These calculated values have been blurred a little, so none is exact.

For a system consisting of the C_Si defect coordinated to 2 Ge and 2 Si at site 2 in plane 3 of Si0.5Ge0.5/a-Ti0.62(Si,Ge)0.38 junction sample 1, the approximate r2SCAN (Ansatz, on VASP's structure) E_seg (bulk → site) is about -0.2 eV.
The approximate HSE06 (VASP, unrelaxed) result for the E_seg (bulk → site) of Se for Si in plane 1 (site 1, with 4 Si as neighbours) at a contact of amorphous Ni0.50Si0.50 on Si, sample 3 is about -1.89 eV.
For the antimony dopant replacing silicon at site 1 of atomic plane 3 (coordinated by 4 Si) at the interface between silicon and amorphous Ti0.50Si0.50, sample 14 (remark: the film changed), we find the approximate HSE06 + spin-orbit coupling E_seg (bulk → site) to be about -1.03 eV.
The table lists the approximate r2SCAN (VASP, relaxed) E_seg (bulk → site) for the P-for-Si substitution in layer 2 of a-Ti0.50Si0.50/Si interface sample 7 (site 2, NN: 1 Ti + 4 Si) as -0.63 eV.
Estimated E_seg (bulk → site) for the carbon dopant replacing silicon at site 1 of atomic plane 3 (coordinated by 4 Si) at the interface between silicon and amorphous Ni0.50Si0.50, sample 1 (approximate r2SCAN (VASP, relaxed)): about 0.11 eV.
The approximate HSE06 + spin-orbit coupling number for the E_seg (bulk → site) of B for Si in plane 1 (site 3, with 2 Ti, 2 Ge and 2 Si as neighbours) at a contact of amorphous Ti0.33(Si,Ge)0.67 on Si0.5Ge0.5, sample 4 is -0.77 eV.
Property: E_seg (bulk → site); system: sample 1 of the Si/amorphous Zr0.50Si0.50 junction with Si replaced by Ga at site 1 of the film (neighbour shell of 2 Zr and 3 Si); approximate r2SCAN (VASP, relaxed) value: -1.32 eV.
The E_seg (bulk → site) for the arsenic dopant replacing silicon at site 1 of atomic plane 4 (coordinated by 4 Si) at the interface between silicon and amorphous Co0.50Si0.50, sample 1, according to approximate r2SCAN (VASP, unrelaxed, k points: 4), is -0.45 eV.
For wide sample 3 of the Si0.5Ge0.5/amorphous Ti0.50(Si,Ge)0.50 junction with Ge replaced by S at site 7 of atomic plane 1 (neighbour shell of 3 Ti, 2 Ge and 1 Si), the E_seg (bulk → site) at the approximate r2SCAN (Ansatz, on VASP's structure) level of theory is about -2.54 eV.
For P for Si in the film (site 8, with 4 Ti and 5 Si as neighbours) at a contact of amorphous Ti0.50Si0.50 on Si, wide sample 4, the E_seg (bulk → site) expected from approximate HSE06 + spin-orbit coupling is about -0.77 eV.
What does approximate r2SCAN (VASP, relaxed, force limit: 0.01) give for the E_seg (bulk → site) of P for Ge in plane 3 (site 4, with 3 Ge and 1 Si as neighbours) at a contact of amorphous Ti0.50(Si,Ge)0.50 on Si0.5Ge0.5, sample 4? about -0.33 eV.
The approximate r2SCAN (VASP, relaxed, k points: 3) data give the E_seg (bulk → site) for substitutional Ga on Si site 1 (2 Ge and 2 Si neighbours) in plane 2 of the a-Ti0.50(Si,Ge)0.50/Si0.5Ge0.5 contact (wide sample 7) as about -0.58 eV.
Entry for Al for Si in the film (site 10, with 5 Pt as neighbours) at a contact of amorphous Pt0.50Si0.50 on Si, sample 3: approximate r2SCAN (VASP, relaxed) E_seg (bulk → site) = -1.68 eV.
The approximate r2SCAN (VASP, unrelaxed) data give the E_seg (bulk → site) for the sulfur dopant replacing silicon at site 2 of atomic plane 2 (coordinated by 4 Si) at the interface between silicon and amorphous Ni0.50Si0.50, sample 4 as -1.32 eV.
When sample 3 of the Si/amorphous Ti0.50Si0.50 junction with Si replaced by Sb at site 4 of the film (neighbour shell of 7 Ti and 3 Si) is treated with approximate r2SCAN (VASP, relaxed), the E_seg (bulk → site) is 0.8 eV.
The E_seg (bulk → site) that approximate r2SCAN (VASP, relaxed) assigns to sample 1 of the Ge/amorphous Ti0.50Ge0.50 junction with Ge replaced by B at site 8 of the film (neighbour shell of 5 Ti and 2 Ge) is -0.44 eV.
Turning to Si0.5Ge0.5 contacted by amorphous Ti0.50(Si,Ge)0.50 (sample 10) with In in place of Ge at site 3 of plane 3 (neighboring atoms: 2 Ge, 2 Si), the approximate r2SCAN (VASP, unrelaxed, k points: 4, spin orbit: False) E_seg (bulk → site) amounts to -0.4 eV.
Property: E_seg (bulk → site); system: the antimony dopant replacing silicon at site 1 of atomic plane 5 (coordinated by 4 Si) at the interface between silicon and amorphous Mo0.33Si0.67, sample 3; approximate r2SCAN (VASP, relaxed, force limit: 0.01, spin orbit: False) value: about -0.23 eV.
